1. HgCdP4 in Pc, Na on Hg's site: ML-r2SCAN, against HSE06's band edges depth of the deepest CTL from the closest band edge 0.22 eV
2. Ac3CO2 in Fddd: ML-r2SCAN dip position in the reflection spectrum 492 nm
3. Ge4S5 in Cmcm: ML-r2SCAN Debye characteristic temperature 247 K
4. V6Zr3Sb7As in P4/mbm: ML-r2SCAN L* value 76